Machine-learning estimates, not calculations

{"compound": "periclase (magnesium oxide)", "system": "Cd(Mg)–Nb(Mg)", "method": "ML-HSE06", "remark": "shallow levels aren't counted", "ε(+/0) − E_v [eV]": 5.34}
{"compound": "wurtzite gallium nitride", "system": "Ge(Ga)–Mo(Ga)", "method": "surrogate HSE06", "remark": "shallow levels aren't counted", "ε(3+/2+) − E_v [eV]": 1.07}
{"compound": "diamond-cubic carbon", "system": "diffusion of carbon-site nickel via carbon vacancies, neutral", "method": "ML-r2SCAN", "migration barrier [eV]": 6.94}
{"compound": "o-hafnium oxide", "space_group": "Pca21", "system": "Te(O)–O(i)", "method": "ML-predicted HSE06", "binding energy (neutral defects, isolated defects minus complex) [eV]": 1.62}
{"compound": "cubic scandium oxide", "space_group": "Ia-3", "system": "Ca(Sc)–V(Sc)", "method": "ML-predicted HSE06", "remark": "shallow levels aren't counted", "ε(+/0) − E_v [eV]": 0.9}
{"compound": "hafnon (hafnium silicate)", "system": "Cu(Hf)–V(O)", "method": "surrogate HSE06", "binding energy ((Cu(Hf)–V(O)) (q = +2) formed from Cu(Hf) (q = 0) + V(O) (q = +2), isolated defects minus complex) [eV]": 1.46}
{"compound": "monoclinic ZrO2", "space_group": "P21/c", "system": "B on Zr's site next to interstitial Cu", "method": "estimated HSE06", "binding energy ((B(Zr)–Cu(i)) (q = +1) formed from B(Zr) (q = -1) + Cu(i) (q = +2), isolated defects minus complex) [eV]": 1.9}
{"compound": "alpha-alumina", "space_group": "R-3c", "system": "Ag(Al)–C(O)", "method": "ML-predicted HSE06", "binding energy (neutral defects, isolated defects minus complex) [eV]": 5.54}
{"compound": "β-Si3N4", "space_group": "P63/m", "system": "interstitial K next to interstitial K", "method": "ML-HSE06", "binding energy ((K(i)–K(i)) (q = 0) formed from K(i) (q = -1) + K(i) (q = +1), isolated defects minus complex) [eV]": 1.47}
{"compound": "4H-silicon carbide", "system": "diffusion of silicon-site lutetium via silicon vacancies, -1 charge state", "method": "surrogate r2SCAN", "migration barrier [eV]": 4.34}
{"compound": "cuprite cuprous oxide", "system": "diffusion of interstitial tin, +4 charge state", "method": "ML-predicted HSE06", "migration barrier [eV]": 1.04}
{"compound": "tetragonal rutile tin dioxide", "system": "B(Sn)–F(O)", "method": "estimated HSE06", "binding energy ((B(Sn)–F(O)) (q = 0) formed from B(Sn) (q = -1) + F(O) (q = +1), isolated defects minus complex) [eV]": 1.15}